Surrogate-model predictions

o-HfO2 (space group Pca21), Y on Hf's site next to interstitial Ni by ML-estimated HSE06 -> energy released by the reaction Y_Hf(-1) + Ni_i(-1) → Y_Hf–Ni_i(-2) 0.1 eV
β-Ga2O3, hafnium replacing a gallium atom paired with a Cr_i interstitial by surrogate HSE06 -> binding energy for E_F pinned at mid-gap -0.83 eV
θ-Al2O3, 1NN complex of Si substituting for Al with Mo on the Al sublattice by ML-estimated HSE06 -> stabilization energy of the pair in Mo_Al(-1) + Si_Al(+1) → Mo_Al–Si_Al(0) 0.75 eV
4H-SiC, Te_C substitution beside B at a Si site by ML-predicted HSE06 -> neutral complex dissociation energy 4.01 eV
diamond, nearest-neighbour configuration of interstitial Be and Li at an interstitial site by ML-HSE06 -> Fermi-level-dependent binding energy at mid-gap 0.52 eV
wurtzite GaN (space group P63mc), nearest-neighbour pair of a single Y atom replacing Ga and substitutional Ca on the Ga site by ML-HSE06 -> binding energy of the neutral pair -0.01 eV
cubic BN, C at a site normally held by N and one K atom in place of a host B atom side by side by estimated HSE06 -> pair binding energy (C_N(0) + K_B(+1) → C_N–K_B(+1)) 2.68 eV
HfZrO4 (space group Pc), S_O-C_i complex, an ordered alloy by ML-estimated HSE06 -> pair binding energy (S_O(+4) + C_i(+4) → S_O–C_i(+8)) -1.86 eV
β-Si3N4 (space group P63/m), Se occupying one N site adjacent to an interstitial Be atom by ML-HSE06 -> neutral-state association energy 0.93 eV
rock-salt MgO, N on O's site next to Y on Mg's site by ML-HSE06 -> binding energy (positive if they attract) (Fermi level at the conduction band's bottom) 0.71 eV
zinc-blende GaAs, first-neighbour pair formed by S at a site normally held by As and one C atom in place of a host Ga atom by ML-HSE06 -> binding energy (positive if they attract) (C_Ga(+1) + S_As(+1) → C_Ga–S_As(+2)) -0.36 eV
wurtzite AlN (space group P63mc), nearest-neighbor pair of a Co_i interstitial and Sn substituting for Al by ML-estimated HSE06 -> binding energy (positive if they attract) (Sn_Al(+1) + Co_i(0) → Sn_Al–Co_i(+1)) 0.47 eV
bulk 2H-MoS2, Ti_Mo-Zr_Mo pair by estimated HSE06 -> charge-conserving binding energy for Ti_Mo(0) + Zr_Mo(-2) → Ti_Mo–Zr_Mo(-2) 0.13 eV
α-quartz SiO2, complex of substitutional aluminum on the silicon sublattice and a vacant silicon site by surrogate HSE06 -> complex binding energy, Al_Si(+1) + v_Si(0) → Al_Si–v_Si(+1) 2.44 eV
diamond cubic Si, Cu on Si's site next to Pt on Si's site by surrogate HSE06 -> binding energy when E_F lies at mid-gap 1.71 eV
Ge-I, vacancy of Ge next to interstitial Na by estimated HSE06 -> fixed-charge binding energy (q = -3) 1.51 eV
bulk 2H-WS2, complex of Ge in place of one W atom and substitutional Zn on the W sublattice by ML-predicted HSE06 -> binding energy (Fermi level at the conduction band's bottom) -1.87 eV
zinc-blende BAs, nearest-neighbour pair of Mo at a site normally held by B and N on the As sublattice by ML-estimated HSE06 -> complex binding energy for total charge +1 1.39 eV
SiGe, ordered as zinc blende (the real alloy is random), Al atom occupying a Ge site paired with In at a Si site by estimated HSE06 -> binding energy (positive if they attract) (Al_Ge(-1) + In_Si(-1) + 2 h⁺ → Al_Ge–In_Si(0)) 0.07 eV
cuprite Cu2O, Nb substituting for Cu and a single Be interstitial on neighbouring sites by ML-HSE06 -> binding energy (positive if they attract) (Nb_Cu(+1) + Be_i(0) → Nb_Cu–Be_i(+1)) 0.38 eV
zinc-blende InP (space group F-43m), single As atom replacing In directly beside the V_In defect by ML-estimated HSE06 -> binding energy with pair and constituents neutral 1.66 eV